Machine-learning estimates, not calculations

cubic diamond (C), defect pair of interstitial H and B on a lattice site / surrogate HSE06 hybrid DFT / binding energy (positive if they attract) (B_C(-1) + H_i(0) → B_C–H_i(-1)): -0.21 eV
4H-SiC (P6_3mc), defect pair of substitutional Sb on the Si site and substitutional F on the C site / surrogate HSE06 hybrid DFT (remark: shallow levels aren't counted) / transition level above valence band (+2/+1): 2.04 eV
alpha-Al2O3 (R-3c), defect pair of interstitial Co and substitutional Mg on the Al site / ML-predicted HSE06 hybrid DFT / binding energy (positive if they attract) (between neutral defects): 6.71 eV
HfZrO4 (Pc), defect pair of substitutional Ca on the Hf site and substitutional Al on the Zr site, atomically ordered alloy / ML-predicted HSE06 hybrid DFT / binding energy (positive if they attract) (Fermi level at the conduction band's bottom): -0.08 eV
bixbyite In2O3 (Ia-3), defect pair of interstitial H and substitutional Cd on the In site / surrogate HSE06 hybrid DFT / binding energy (positive if they attract) (Cd_In(0) + H_i(+1) → Cd_In–H_i(+1)): 0.39 eV
monoclinic HfO2 (P2_1/c), diffusion of interstitial Co, 1+ charge state / estimated r2SCAN meta-GGA / migration barrier: 3.08 eV
wurtzite AlN (P63mc), Sn on Al's site next to Ti on Al's site / ML-estimated HSE06 hybrid DFT (remark: shallow levels aren't counted) / transition level above valence band (-1/-2): 5.42 eV
Si, defect pair of Se on a lattice site and Ga on a lattice site / ML-HSE06 hybrid DFT / binding energy (positive if they attract) (Ga_Si(-1) + Se_Si(+1) → Ga_Si–Se_Si(0)): 0.99 eV
monoclinic ZrO2 (P21/c), interstitial C next to interstitial Fe / surrogate HSE06 hybrid DFT (remark: shallow levels aren't counted) / transition level above valence band (+5/+2): 2.47 eV